Estimated by a model fitted to DFT

According to surrogate HSE06, the 1NN complex of the Sn-on-Al substitution with an interstitial H atom in θ-Al2O3 (space group C2/m) has a binding energy for Sn_Al(+1) + H_i(-1) → Sn_Al–H_i(0) of 1.57 eV. At the ML-estimated HSE06 level, interstitial H next to interstitial Li in zinc-blende GaAs (space group F-43m) shows a stabilization energy of the pair in H_i(-1) + Li_i(+1) → H_i–Li_i(0) of 0.8 eV. According to ML-estimated HSE06, the nearest-neighbour pair of substitutional Ca on the Zr site and Ta occupying one Hf site in HfZrO4 (space group Pc) (an ordered alloy) has a complex binding energy for total charge -1 of 0.46 eV. According to ML-HSE06, the first-neighbour pair formed by the Sb_C substitutional defect and Mg substituting for C in diamond has a complex binding energy for total charge 0 of 3.25 eV.